Estimates, from a fitted model

Columns: ML-estimated heat of formation [eV per atom]; ML-estimated bulk modulus [GPa]; ML-estimated thermal conductivity κ [W/(cm K)]; ML-estimated Debye temperature Θ_D [K]; ML-estimated volume per atom [Å³]
InSn is -0.03, 42.2, 0.48, 140, 27.0
HfTeO5 is -2.3, 154, 0.071, 460, 12.09
NaNbO2H2 is -1.6, 63, 0.031, 440, 10.63
ZrNb7 (I4/mmm, No. 139) is -0.04, 154, 0.26, 250, 18.61
Sm2Pt2O7 is -2.2, 209, 0.057, 410, 12.45
H4BrNO4 is -0.30, 13.8, 0.013, 230, 11.37
Ge2Te3 is -0.12, 23.8, 0.033, 150, 30.8
NbO4 is -1.8, 32.1, 0.032, 300, 14.78
LiMgO2 is -2.4, 103, 0.10, 760, 8.97
Ge4La17 is -0.41, 35.8, 0.065, 170, 33.2
YbSi6 is -0.19, 100, 0.14, 440, 18.45
Ba2PtO3 is -2.3, 103, 0.024, 300, 17.54
Er2B2Pd5Rh2 is -0.73, 175, 0.25, 280, 14.30
EuC2I2O2 is -1.3, 17.8, 0.018, 150, 24.9
Sc4Ga5 (Pbam) is -0.67, 86, 0.13, 370, 19.28
ErAl4 is -0.33, 79, 0.28, 370, 19.21
ZrTi2 is -0.04, 98, 0.16, 300, 19.58
Cl3Br (Cmc21) is -0.14, 7.0, 0.011, 140, 29.0
BaSb6 is -0.36, 26.7, 0.026, 160, 33.7
EuY2O4 is -3.8, 127, 0.029, 420, 14.83
YbPd2 is -0.8, 133, 0.20, 210, 17.73
iodine(III) fluoride (IF3) is -1.3, 13.5, 0.011, 170, 17.30
LuMn6Fe6 is -0.07, 135, 0.070, 400, 12.99
Fe3Si4 is -0.33, 175, 0.09, 650, 12.17
iodine(III) oxide (I2O3) is -0.36, 29.0, 0.019, 200, 18.17
Ba4Tb4GdAlTe13 is -1.7, 36.8, 0.0060, 180, 34.8
CaAl3 is -0.28, 59, 0.50, 460, 20.6
GdAu1.87Zn0.13 is -0.77, 99, 0.15, 180, 21.1
CuC6 is 0.33, 118, 0.65, 570, 9.95
Na2CdI4 (I-4, No. 82) is -1.1, 10.7, 0.0052, 100, 39.9
SbSe is -0.23, 39.8, 0.010, 190, 27.4
NiN2 is 0.24, 208, 0.32, 630, 8.34